Machine-learning estimates, not calculations

| compound | theory | remark | result |
|---|---|---|---|
| tetragonal SrTiN2(001)/cubic ZnSe(110) interface | ML-estimated r2SCAN+rVV10 | - | separation work 0.63 J/m2 |
| hexagonal NbN(10-12)/hexagonal MnSb(10-10) interface | ML-estimated r2SCAN+rVV10 | - | separation work 2.87 J/m2 |
| enargite-type Cu3PSe4(110)/tetragonal BaAu2O4(100) interface | ML-estimated r2SCAN+rVV10 | - | separation work 1.3 J/m2 |
| AlB2-type YbSi2(11-20)/body-centered tetragonal In(001) interface | ML-estimated r2SCAN+rVV10 | - | separation work 1.03 J/m2 |
| TiN(001) on MoB2(01−12) (rhombohedral MoB2 structure) | ML-estimated r2SCAN+rVV10 | this method has passed no lab check, and failed one on pairs that react | ideal work of separation (W_sep) 2.09 J/m2 |
| Bi(0001) on NaF(001) (rock salt structure) | ML-estimated r2SCAN+rVV10 | this method failed a lab check: a work of adhesion's change between two substrates | ideal work of separation (W_sep) 0.18 J/m2 |
| Pm-3m YPt3(100) on P-3m1 La2O2Se(01-11) | ML-estimated r2SCAN+rVV10 | this method failed a lab check: work of separation | separation work 1.46 J/m2 |
| B2 VTc(100)/bcc Ra(100) interface | ML-estimated r2SCAN+rVV10 | - | separation work 1.57 J/m2 |
| tetragonal MoSi2(101)/bcc Na(110) interface | ML-estimated r2SCAN+rVV10 | - | separation work 1.51 J/m2 |
| orthorhombic Ti6Ge5(010)/cubic K2Se(110) interface | ML-estimated r2SCAN+rVV10 | this method failed a lab check: work of separation | separation work 0.97 J/m2 |
| pyrite-type RuSe2(100)/orthorhombic LaInO3(100) interface | ML-estimated r2SCAN+rVV10 | - | separation work 0.8 J/m2 |
| tetragonal Ta2Si(101)/trigonal CaZn2As2(10-11) interface | ML-estimated r2SCAN+rVV10 | this method failed a lab check: work of separation | separation work 1.97 J/m2 |
| hexagonal TaB2(10-11)/L21 Co2FeAl(100) interface | ML-estimated r2SCAN+rVV10 | - | separation work 4.56 J/m2 |
| Ru(0001) on V-ended V2AlC(0001) (211 MAX structure) | ML-estimated r2SCAN+rVV10 | this method has passed no lab check, and failed one on pairs that react | ideal work of separation (W_sep) 6 J/m2 |
| orthorhombic P(010)/monoclinic Cu2GeSe3(010) interface | ML-estimated r2SCAN+rVV10 | - | separation work 0.24 J/m2 |
| rock-salt KF(100)/triclinic CaGe2O5(010) interface | ML-estimated r2SCAN+rVV10 | - | separation work 0.5 J/m2 |